Approximate values: calculated results with some random noise added.

In the case of Sn for Si in plane 1 (site 1, with 2 Ge and 2 Si as neighbours) at a contact of amorphous Ti0.50(Si,Ge)0.50 on Si0.5Ge0.5, sample 13, the electron SBH shift from approximate HSE06 with spin–orbit coupling is 0.1 eV.
In approximate HSE06, the energy barrier for three-dimensional migration associated with interstitial magnesium diffusion in zinc-blende BN (F-43m, cubic, 2+ charge state) is 1.9 eV.
We report the approximate HSE06 relative energy (Si site in the 2nd atomic layer of Si0.75Ge0.25 vs. main interface site) for the Si/Si0.75Ge0.25(001) heterostructure with Te replacing an interfacial Ge or Si atom (1.66×10¹⁴ atoms/cm²) (remark: the alloy is an ordered stand-in) as about 0.03 eV.
Applied to a crystalline ScWN2/a-ZrO2 gate stack, interfacial oxygen 7 nm⁻² (remark: a learned potential made the glass), approximate r2SCAN gives the rigid work of separation as about 5.30 J m⁻².
With exchange and correlation described by approximate HSE06, the maximum saddle-point energy of jumps in which the solute moves for migration of the C_{O}–V_{O} pair in bixbyite Y2O3 (Ia-3, cubic, 2- charge state) (remark: At the highest saddle the closed shell isn't the lowest electronic state) is 2.6 eV.
What does approximate HSE06 give for the partition energy E_part (in In0.25Ga0.75N − in GaN) of the Cd-on-Ga or Cd-on-In substitutional defect at the interface of In0.25Ga0.75N on (0001) GaN (2.85×10¹⁴ atoms/cm²) (remark: a nearly equal site gives another shift)? about -0.10 eV.
In approximate r2SCAN, the metastable (2+/1+) double donor level above the valence band associated with oxygen-site nitrogen complexed with a silicon-on-hafnium antisite defect (NO–SiHf) in hafnon (HfSiO4) is 1.31 eV.
For a system consisting of a substitutional gallium dopant complexed with a substitutional indium dopant (GaSi–InSi) in diamond cubic Si (Fd-3m, cubic), the approximate r2SCAN lowest total energy found for defects 3.85 Å apart minus that of the nearest pair in the -2 charge state is about -0.26 eV.
Method: approximate r2SCAN; property: rigid work of separation; structure: a largely disordered IrMg/a-HfO2 gate stack, interfacial oxygen 4.5 nm⁻² (remark: a learned potential made the glass); value: 4.8 J m⁻².
[approximate r2SCAN] The segregation energy relative to bulk germanium for substitutional Be on the Ge site at the GaAs/Ge(110) interface (1.46×10¹⁴ atoms/cm²) is about -0.18 eV.
